Properties predicted by machine learning:

crystal; space group; theory; result
MoO₂₈Rh₈W₃; P4̄m2, #115; ML-r2SCAN; average linear thermal expansivity at T = 300 K 3.7 10⁻⁶/K
AlBaGa₂Ge; P6₃mc, #186; ML-r2SCAN, quasi-harmonic to first order; average linear CTE at 300 K (r2SCAN) 17.0 10⁻⁶/K
Au₄Co₂Ga₃O₁₂; Cmmm, #65; ML-r2SCAN, quasi-harmonic to first order; average linear CTE at 300 K (r2SCAN) 7.5 10⁻⁶/K
Nb3Ga; P63mc; ML-r2SCAN; average linear thermal expansivity at T = 300 K 7.6 10⁻⁶/K
Mg₅Ni₃Y₂; Ibam, #72; ML-r2SCAN, quasi-harmonic to first order; average linear CTE at 300 K (r2SCAN) 14.5 10⁻⁶/K
GeHf₉SiV₃; Pnma, #62; ML-r2SCAN, quasi-harmonic to first order; average linear CTE at 300 K (r2SCAN) 7.7 10⁻⁶/K
As₂GeTe₅Y₈; P1̄, #2; ML-r2SCAN, quasi-harmonic to first order; average linear CTE at 300 K (r2SCAN) 11.5 10⁻⁶/K
Ga₂NiSc; Cmcm, #63; ML-r2SCAN; average linear thermal expansivity at T = 300 K 12.2 10⁻⁶/K
Bi₂PbSe₄; R3̄m, #166; ML-r2SCAN+rVV10, quasi-harmonic to first order; average linear CTE at 300 K (r2SCAN) 15.9 10⁻⁶/K
tricalcium silicate; C2, #5; ML-r2SCAN; average linear thermal expansivity at T = 300 K 10.6 10⁻⁶/K
ordered Sn₀.₇₅Si₀.₂₅O₂; Immm, #71; ML-r2SCAN, quasi-harmonic to first order; average linear CTE at 300 K (r2SCAN) 5.2 10⁻⁶/K
OSi₃Ti₅; P6₃/mcm, #193; ML-r2SCAN; average linear thermal expansivity at T = 300 K 8.1 10⁻⁶/K